Output of a DFT surrogate.

Calculations on chalcopyrite CaGeN2(001) contacted by hexagonal MoP(10-10) with ML-r²SCAN+rVV10 with HSE06 band edges (remark: this method failed a lab check) yield a φBn of 1.97 eV.

With ML-r²SCAN+rVV10, we obtain for the (0 1 0) surface plane of KDyCdS3 (Cmcm) (remark: 4f levels left out) an ionization potential (IP) of 3.92 eV.

With ML-DD-RSH-CAM, we obtain for a Ni-on-Li substitution in Li8N2Se (I4_1md) (remark: further charges may be stable) a (+1/0) charge transition level above the VBM of 2.33 eV.

With ML-r2SCAN meta-GGA, we obtain for the (311) surface of Mn2IrPt (P4/mmm) a surface energy per unit area of 2.30 J/m².

With ML-r²SCAN+rVV10, we obtain for RuAl(110)/La2SiO5(100) (remark: this method failed a lab check) an interfacial work of separation of 1.14 J/m².

Calculations on cubic Ca3BiN(110) covered by monoclinic Ag2ZnSiO4(010) with ML-r²SCAN+rVV10 with HSE06 band edges yield a valence band lineup (film measured from the substrate) of -2.38 eV.

Calculations on SrVF7 (P2_1/m) with ML-r2SCAN meta-GGA yield a mh of 6.6 mₑ.

Calculations on cubic Ir(110) on a tetragonal Bi2O2Se(103) substrate with ML-r²SCAN+rVV10 (remark: this method failed a lab check) yield an interfacial work of separation of 2.19 J/m².

With ML-r²SCAN with HSE06 band edges, we obtain for a Pb-on-O substitution in Ca2Ta2O7 (calcium pyrotantalate) (C2/m) (growth conditions giving the lowest defect formation energy) (remark: further charges may be stable) a formation energy for EF in the middle of the band gap of 2.81 eV.

Calculations on Zr4Ta8Zn3Te24 (Imm2) with ML-HSE06 hybrid DFT yield a predicted band gap Eg of 0.09 eV.

Calculations on an As-on-Se substitution in SbSe2 (C2/m) with ML-HSE06 hybrid DFT (remark: further charges may be stable) yield a (+1/0) charge transition level above the VBM of 0.24 eV.

With ML-r²SCAN+rVV10 with HSE06 band edges, we obtain for monolayer PdS2 on Au(110) (remark: this method failed a lab check) a φBn of 0.51 eV.

Calculations on cubic Rb2Te(111) on an orthorhombic RuSb2(010) substrate with ML-r²SCAN+rVV10 (remark: this method failed a lab check) yield an interfacial work of separation of 0.30 J/m².

Calculations on the (0 0 1) surface plane of GaV2O5 (C2/c) (from the bulk band edges) with ML-r²SCAN+U yield an ionization potential (IP) of 5.22 eV.

Calculations on the (10-1) surface of SiSn2Ge3O12 (C2) with ML-r²SCAN+rVV10 yield a surface energy per unit area of 1.32 J/m².

Calculations on amorphous As50S20Si9Te21 with an ML model of a learned potential yield a mass density of 4.08 g cm⁻³.

With ML-r²SCAN+rVV10, we obtain for P4/nmm InBi(001) on I4/mmm RbAgO(110) (remark: this method failed a lab check) an interfacial work of separation of 0.23 J/m².

With ML-r²SCAN+rVV10 with HSE06 band edges, we obtain for Fe(110)/BaO(110) a φBn of 0.14 eV.

Calculations on In0.375Ga0.625As0.3125Sb0.6875/In0.6875Ga0.3125As0.4375P0.5625 on In0.1875Al0.8125As(001) with ML-HSE06 + spin-orbit coupling (remark: this method failed a lab check) yield a conduction band lineup (second layer measured from the first layer) of -0.26 eV.

With ML-r2SCAN meta-GGA, we obtain for PbYAgS3 (C2/m) a r2SCAN-calculated ε_inf of 8.4.

Calculations on Ca2SnO4 (dicalcium stannate) (I4/mmm) with ML-HSE06+D3 yield a formation enthalpy of -2.53 eV/atom.

Calculations on a crystalline IrMo electrode on Al2O3, with 4.5 O/nm² at the interface with ML-r2SCAN meta-GGA (remark: a learned potential made the glass) yield an unrelaxed W_sep of 2.18 J/m².

Calculations on the (210) surface of MgCr2O4 (Fd-3m) with ML-r2SCAN meta-GGA yield a DFT-r2SCAN adsorption energy of atomic hydrogen of -0.51 eV.

Calculations on tetragonal AgIn5Se8(001) contacted by tetragonal MnIr(110) with ML-r²SCAN+rVV10 with HSE06 band edges (remark: this method failed a lab check) yield a φBn of 0.56 eV.